| compound | space group | case | theory | remark | result |
|---|---|---|---|---|---|
| ordered Ca3Sb1.5P0.5 | P2_1/c | - | ML-r2SCAN+rVV10 | - | heat of formation -1.20 eV atom⁻¹ |
| amorphous 32.2Al2O3-60.1SiO2-7.7Sc2O3 (mol%) | - | - | an ML model of a learned potential | - | density 2.63 g/cm3 |
| strontium gold tin fluoride (SrAuSnF7) | Pc | - | ML-r²SCAN | - | predicted band gap 1.38 eV |
| AgAuSe3S3 | P-1 | chlorine on the selenium site | ML-DD-RSH-CAM | further charges may be stable | (+/0) donor level above the valence band 0.40 eV |
| amorphous 25.8Al2O3-40.3SrO-34HfO2 (mol%) | - | - | ML-r2SCAN with HSE06's shift | a learned potential made the glass; this method failed a lab check | predicted Tauc gap 5.57 eV |
| iron aluminum tin oxide (FeAl2SnO6) | P1 | (1-10) slab | ML-r2SCAN+U | - | γ_surf 1.35 J/m² |
| Mo(SeO3)2 | P2_1/c | (011) slab | ML-r²SCAN | - | valence band maximum below the vacuum level 6.55 eV |
| In0.125Ga0.875As0.625Sb0.375–ZnSeTe (Te content 31.25%) heterointerface grown on In0.5Ga0.5As(001) | - | - | ML-HSE06+SOC | this method failed a lab check | conduction band offset of ZnSe0.6875Te0.3125 with respect to In0.125Ga0.875As0.625Sb0.375 0.37 eV |
| Y2Sc3InH6S2O4 | P21/c | - | ML-r²SCAN | - | m_h* 0.89 m₀ |
| cesium thorium uranium sulfide (Cs2ThUS6) | Fm-3m | - | ML-r2SCAN+rVV10 | - | m_e* 3.8 m₀ |
| a-B67Si16O17 (ρ = 2.063 g/cm³) | - | - | ML-r2SCAN+rVV10 | a learned potential made the glass | elastic modulus 149 GPa |
| ZnTe/In0.75Ga0.25Sb on InAs0.5Sb0.5(001) | - | - | ML-HSE06+SOC | this method failed a lab check | valence band offset of ZnTe with respect to In0.75Ga0.25Sb -0.64 eV |